Estimates, from a fitted model

For each compound: ML-estimated bandgap [eV]; ML-estimated highest zone-centre phonon frequency [cm^-1]
RuSe<sub>0.4</sub>S<sub>1.6</sub> is 1.3, 434
Rb<sub>3</sub>Ge<sub>0.98</sub>Si<sub>0.02</sub>PSe<sub>7</sub> is 2.0, 445
ZnSb<sub>2</sub>Se<sub>3.76</sub>S<sub>0.24</sub> is 1.2, 278
Li3Co4Se2O12 is 3.0, 871
Rb<sub>0.97</sub>Cs<sub>0.03</sub>IBr<sub>2</sub> is 2.3, 190
Ag<sub>2</sub>In<sub>2</sub>Cd<sub>4</sub>TiSe<sub>10</sub> is 1.3, 288
Pb<sub>2</sub>Ti<sub>4</sub>S<sub>9</sub>F<sub>2</sub> is 1.2, 466
Ho<sub>4</sub>Zr<sub>0.03</sub>Ti<sub>0.97</sub>S<sub>4</sub>O<sub>4</sub> is 1.0, 612
Ba<sub>3</sub>Ag<sub>8</sub>S<sub>11</sub>Pb<sub>2</sub> is 1.3, 331
CdLiSe<sub>3</sub>Sm is 2.3, 264
SrIn2As1.88P0.12 is 0.37, 243
Be0.92Zn0.08Se is 3.9, 570
zinc tin sulfide (Zn<sub>2</sub>SnS<sub>4</sub>) is 2.6, 366
Pb<sub>10</sub>Rb<sub>3</sub>I<sub>3</sub>O<sub>13</sub> is 2.6, 620
Li<sub>2</sub>BaGeO<sub>4</sub> (space group I-42m, #121) is 5.6, 760
neodymium erbium telluride (NdErTe<sub>3</sub>) is 0.8, 168
FeCa<sub>9</sub>C<sub>6</sub>N<sub>13</sub> is 2.8, 1923
Bi<sub>3</sub>HgTbAs<sub>2</sub>S<sub>12</sub> is 1.5, 397
BiSI<sub>0.3</sub>Cl<sub>0.7</sub> is 1.7, 310
ErCsTe2 is 2.4, 145
YIO is 4.6, 524
ZrPN3 is 3.1, 1116
cesium holmium selenide (CsHoSe<sub>2</sub>) (space group R-3m, #166) is 3.1, 180
NaSn0.9Ge0.1Br3 is 2.7, 192
ZnK2Si3S8 is 4.1, 613
cesium barium thallium chloride (CsBa<sub>0.018</sub>Tl<sub>0.882</sub>Cl<sub>3</sub>) is 2.5, 276
Bi<sub>2</sub>Sr<sub>2</sub>O<sub>2</sub>S<sub>3</sub> is 1.8, 572
Ga<sub>5</sub>TbTeS<sub>8</sub> is 2.7, 406
CuIn0.7Ga0.3S2 is 1.7, 361
ZrTe<sub>2</sub>O<sub>8</sub> is 3.5, 906
Sr<sub>3</sub>B<sub>3</sub>N<sub>5</sub> is 3.5, 1851
InAs<sub>0.997</sub>I<sub>0.003</sub> is 0.41, 217